Estimates, from a fitted model

# ML-estimated formation enthalpy [eV atom⁻¹]; ML-estimated shear modulus [GPa]; ML-estimated bulk modulus [gigapascals]
ErNaF4 = -4.00 33.6 76
Ag2NaAs = -0.22 17.1 47.2
Co13S (C2/m) = -0.06 73 172
Li2BaF4 = -3.65 29.7 56
AuKS2 = -0.62 10.5 21.7
Hf14Ni51 = -0.48 81 188
Pt0.94Pd0.06BiSe = -0.36 33.9 103
Rb4Cd0.25Hg0.75Br6 = -1.67 6.1 12.4
W4ZnO13 = -2.12 46.4 101
CrH2 = -0.05 71 100
Sr3As2 = -1.24 20.4 39.4
Sm2Sn2S7 = -1.38 33.6 73
WTa = -0.10 93 252
Nb9Ga2AgS17 = -1.12 43.9 93
AlBa = -0.25 16.9 26.5
ScBr3 (P21/c) = -1.99 9.8 15.2
NbSe = -0.78 78 142
Se4F4 = -0.97 6.2 11.2
MgLi2H4 = -0.35 30.5 34.6
Au5Fe2F21 = -1.47 13.9 23.1
InCo = -0.03 52 121
EuAs5S14 (Pnma) = -0.35 9.9 15.4
La0.96Pr0.04Sb = -1.35 31.9 62
V2GeO7 = -2.18 37.4 49.8
Mn3N = -0.31 90 149
Si6H4Se4 = -0.20 8.9 13.4
BaKAs = -0.94 12.7 26.0
Cu3Al = -0.18 44.8 131
Pt6Si5 = -0.64 68 202
Rh2Y5 = -0.59 16.4 61
MgVO4 = -2.59 50 92
AgBO2 = -1.70 18.6 65